Predictions of a model fitted to DFT for materials that may not exist (not simulated directly):

When Be₃Sn₃Br₂F₁₈ in Pnma is calculated with ML-r²SCAN+rVV10, the B_0 is 25.0 GPa.

We ran ML-r2SCAN on Ag₂OsSnSe₄ in P4̄2m and found that its B_0 is 53 GPa.

We ran ML-r2SCAN on LaMnRhGa₂ in I4̄m2 and found that its B_0 is 93 GPa.

We ran ML-r2SCAN on NbVCu₂Si₄ in P4mm and found that its B_0 is 174 GPa.